Rough figures, taken from calculations and perturbed at random.

Turning to boron diffusing interstitially in rock-salt TaC, the approximate r2SCAN migration barrier (in all three dimensions) amounts to 1.68 eV.
This section concerns Mg migration by the interstitial mechanism in SrTiO3 (I4/mcm, tetragonal, charge +2), whose migration barrier (in all three dimensions) in approximate HSE06 is about 0.63 eV.
In the case of calcium diffusing interstitially in zinc-blende BN (q = +2) (remark: In r2SCAN a form with the displaced host atom further from the guest, or the host further rearranged, lies up to 0.3 eV below the lowest compact form), the migration barrier (in all three dimensions) from approximate r2SCAN is about 2.47 eV.
With the approximate HSE06 functional, the migration barrier (in all three dimensions) for Zr migration by the interstitial mechanism in GaP (F-43m, zinc-blende, charge +1, unpaired electrons: 3) (remark: If the spin changes on the way, to 1 unpaired electrons, the barrier in r2SCAN could be as low as 1.49 eV; If the spin changes on the way, to 1 unpaired electrons, the barrier in HSE06 could be as low as 1.59 eV) works out to 2.04 eV.
We report the approximate HSE06 migration barrier (in all three dimensions) for B migration by the interstitial mechanism in ZnS (F-43m, zinc-blende, charge -1) as 0.4 eV.
Here the migration barrier (in all three dimensions) for nickel diffusing interstitially in garnet Y3Al5O12 (q = +2, unpaired electrons: 2) is given by approximate HSE06 as about 1.15 eV.
For reference, the approximate r2SCAN migration barrier (in all three dimensions) for the nitrogen–vacancy pair moving on the oxygen sublattice in bixbyite Sc2O3 (q = -1) is about 3.12 eV.
Note on Mn migration by the interstitial mechanism in Al2O3 (C2/m, θ-phase, charge +2, unpaired electrons: 5): migration barrier (along [0 1 0]) with approximate r2SCAN is 0.94 eV.
With approximate HSE06, the migration barrier (within the (0 0 1) plane) for tantalum diffusing interstitially in rhombohedral YOF (q = +5) (remark: In r2SCAN a form with the displaced host atom further from the guest, or the host further rearranged, lies up to 0.3 eV below the lowest compact form; In r2SCAN the search met a form with two or more host atoms on other elements' sites, 3.6 eV under the path's top; The r2SCAN search in 96 sites also met a path whose top is at only about 2.0 eV) is about 3.69 eV.
The migration barrier (along [0 0 1]) that approximate HSE06 assigns to the titanium–vacancy pair moving on the hafnium sublattice in polar orthorhombic HfO2 (q = -4) is 2.38 eV.
